Rough figures, taken from calculations and perturbed at random

1. zinc-blende InP, P vacancy with the Sn-on-In substitution as its nearest neighbour: approximate HSE06 Fermi-level-dependent binding energy at the conduction band's bottom 0.49 eV
2. c-BAs, H interstitial next to an extra, interstitial H atom: approximate HSE06 defect-pair binding energy for H_i(0) + H_i(0) → H_i–H_i(0) 1.9 eV
3. α-GaN, C on Ga's site next to Li on Ga's site: approximate HSE06 binding energy with pair and constituents neutral 4.11 eV
4. cubic CdTe, Na on the Cd sublattice immediately neighbouring the Na_Cd substitutional defect: approximate HSE06 (remark: a lower state of Na_Cd–Na_Cd(0) may be missing) binding energy (positive if they attract) (between neutral defects) 1.23 eV